ML-r²SCAN gives Mo3Ge4Si2(001) (C2) a surface energy of 1.82 J/m².

ML-r²SCAN gives a neutral V_Sr center in AlScSr2O5 (Ima2) (Sr-rich regime) a defect formation energy of 8.45 eV.

ML-r²SCAN gives a dilute Mg solute in Au (Fm-3m) a heat of solution from its element of -1.63 eV.

ML-r²SCAN, quasi-harmonic to first order predicts that GaAu5Ag4 (P-1) has a mean linear thermal expansion at 300 K by r2SCAN of 20.2 10⁻⁶/K.

ML-r²SCAN+rVV10 with HSE06 band edges predicts that RuSb2 (110) (Pnnm) on a HfSe3 (001) (P21/m) substrate has a valence offset (film less substrate) of 0.03 eV.

ML-r²SCAN with HSE06's shift predicts that non-crystalline Lu0.41Se0.59 (remark: a learned potential made the glass; this method failed a lab check) has a predicted Tauc gap of 2.73 eV.

ML-HSE gives non-crystalline Si0.12As0.12Te0.73Se0.03 (remark: a learned potential made the glass) a predicted gap without tail states of 1.40 eV.

ML-r²SCAN+rVV10 gives Si2N2O (110) (Cmc21) on AgScSe2 (10-12) (P-3m1) (remark: this method failed a lab check) a work of separation of 1.23 J/m².

ML-r²SCAN gives Fe24Ge35BRu14 (P4/nmm) an energy of formation of -0.04 eV per atom.

ML-r²SCAN gives Bi8Ba7O24(113) (P-4m2) a work function of 4.41 eV.

ML-G0W0 with spin-orbit coupling gives CdAg2SiS4 (Pmn21) a predicted band gap of 2.38 eV.

ML-HSE predicts that Gd3NSe3(101) (Pnma) (from the bulk band edges) has an ionization potential of 5.77 eV.

ML-r²SCAN predicts that a neutral V_O center in PO5As (P41212) (O-rich regime) has a defect formation energy of 2.58 eV.

ML-r²SCAN+U gives Rh4Co3O12 (Im-3) a plasma frequency of 1.41 eV.

ML-r²SCAN predicts that Hg3Cd2Al2As2Se5 (Amm2) has a shear modulus of 18.3 GPa.

ML-r²SCAN+rVV10 gives Cs2PtCl6 (110) (Fm-3m) on In2S3 (001) (I41/amd) (remark: this method failed a lab check) a work of separation of 0.23 J/m².

ML-r²SCAN predicts that InIrLa3(101) (Cmmm) has a work function of 2.95 eV.

ML-r²SCAN+rVV10 gives Ccce AuSn4(010) on Pca21 HfO2(110), fit 2 (remark: this method failed a lab check) a work of separation of 0.86 J/m².

ML-r²SCAN gives K2Eu2SiRuS8 (P-42m) a bulk modulus of 37.4 GPa.

ML-r²SCAN predicts that amorphous Sb66Sr18Y16 oxynitride with 5% N (remark: a learned potential made the glass) has a formation energy of -2.19 eV/atom.

ML-r²SCAN with HSE06 band edges predicts that AlGaN2 (000-1) with a HfNi2Ga overlayer (remark: this method failed a lab check) has an electron barrier of 2.08 eV.

ML-r²SCAN predicts that a Rh3Au gate electrode on a-ZrO2, with 7 interfacial O atoms per nm² (remark: a learned potential made the glass) has a unrelaxed work of separation of 2.02 J/m².

ML-r²SCAN+D3 predicts that amorphous As55Ga5S40 (remark: a learned potential made the glass) has a predicted gap without tail states of 1.59 eV.

ML-r²SCAN gives InPt2Ti4C2 (P63/mmc) a bulk modulus of 180 GPa.